ML estimates for real and hypothetical materials (not first-principles results).

## ZnNiZrO4(100) surface (No. 62)
ML-RPBE results
adsorption energy of S by RPBE: 0.8 eV

## TeO2(100) surface (No. 62)
an ML model of the study of adsorption in HSE06+D4 (starting from r2SCAN's structures) results
adsorption energy of H by HSE06+D4: 0.5 eV

## LaGa2B2(111) surface (No. 70)
ML-r²SCAN results
adsorption energy of H by r2SCAN: -0.5 eV

## Sc2Co3Si(10-12) surface (No. 194)
an ML model of the study of adsorption in HSE06+D4 (starting from r2SCAN's structures) results
adsorption energy of O by HSE06+D4: -2.0 eV

## PaCo2Ge2(001) surface (No. 139)
ML-r²SCAN results
adsorption energy of CO by r2SCAN: -1.5 eV

## TiWC2(10-14) surface (No. 166)
ML-r²SCAN results
adsorption energy of F by r2SCAN: -1.2 eV

## Sr2Mo6O13(100) surface (No. 12)
ML-RPBE results
adsorption energy of O by RPBE: 0.3 eV

## W3Ni4CrO8(11-1) surface (No. 12)
ML-RPBE results
adsorption energy of CO by RPBE: -1.6 eV

## Ba3ZrBi2O9(01-11) surface (No. 164)
ML-r²SCAN results
adsorption energy of H by r2SCAN: -1.2 eV

## NiPd2Te2(01-15) surface (No. 146)
ML-RPBE results
adsorption energy of H by RPBE: 0.1 eV

## TiPrC2(0001) surface (No. 166)
ML-r²SCAN results
adsorption energy of O by r2SCAN: -2.0 eV

## Mg2Ir5ZnCa2(102) surface (No. 47)
ML-RPBE results
adsorption energy of C by RPBE: 1.1 eV

## YZrRe3Os (I4mm), (105) surface
ML-r²SCAN results
adsorption energy of OH by r2SCAN: -2.3 eV

## Zn2Cr3SbS8(100) surface (No. 212)
ML-RPBE results
adsorption energy of H by RPBE: 0.1 eV

## CaIn2(10-12) surface (No. 194)
ML-RPBE results
adsorption energy of H by RPBE: -0.2 eV

## Ti2ScC2 (C2/c), (10-1) surface
an ML model of the study of adsorption in HSE06+D4 (starting from r2SCAN's structures) results
adsorption energy of H by HSE06+D4: -1.2 eV

## Ca3Pd6Ga2 (Im-3m), (110) surface
an ML model of the study of adsorption in HSE06+D4 (starting from r2SCAN's structures) results
adsorption energy of S by HSE06+D4: -2.6 eV

## Ni3Ga2Ge (P-62m), (30-32) surface
an ML model of the study of adsorption in HSE06+D4 (starting from r2SCAN's structures) results
adsorption energy of H by HSE06+D4: -0.7 eV

## Hf9Sc6Ge3Sb2P6(103) surface (No. 123)
an ML model of the study of adsorption in HSE06 (starting from r2SCAN's structures) results
adsorption energy of Cl by HSE06: -2.8 eV

## In2BO6(010) surface (No. 65)
ML-r²SCAN results
adsorption energy of F by r2SCAN: 1.4 eV

## Sc2HfN3(103) surface (No. 139)
ML-r²SCAN results
adsorption energy of H by r2SCAN: -0.2 eV

## MoGeAl(110) surface (No. 107)
an ML model of the study of adsorption in HSE06+D4 (starting from r2SCAN's structures) results
adsorption energy of Cl by HSE06+D4: -1.6 eV

## ZrNb5(0001) surface (No. 164)
ML-RPBE results
adsorption energy of N by RPBE: -2.2 eV

## Chevrel-phase Mo3Te4(10-11) surface
an ML model of the study of adsorption in HSE06+D4 (starting from r2SCAN's structures) results
adsorption energy of S by HSE06+D4: 0.0 eV

## TiNb5N6 (C2/m), (111) surface
ML-r²SCAN results
adsorption energy of Cl by r2SCAN: -2.2 eV

## Ca4SiAs(102) surface (No. 123)
an ML model of the study of adsorption in HSE06+D4 (starting from r2SCAN's structures) results
adsorption energy of N by HSE06+D4: -1.0 eV

## PbCu2GeN4(010) surface (No. 31)
an ML model of the study of adsorption in HSE06 (starting from r2SCAN's structures) results
adsorption energy of CO by HSE06: -0.8 eV

## UMoIn2(102) surface (No. 62)
ML-r²SCAN results
adsorption energy of H by r2SCAN: -0.6 eV

## Zr2SiN4(110) surface (No. 141)
an ML model of the study of adsorption in HSE06 (starting from r2SCAN's structures) results
adsorption energy of O by HSE06: 0.9 eV

## Sr2TeSe5(111) surface (No. 35)
an ML model of the study of adsorption in HSE06 (starting from r2SCAN's structures) results
adsorption energy of CO by HSE06: -0.3 eV

## FeNb3C4(201) surface (No. 65)
ML-RPBE results
adsorption energy of O by RPBE: 0.4 eV

## BiPd2Se2(0001) surface (No. 194)
ML-RPBE results
adsorption energy of CO by RPBE: -0.1 eV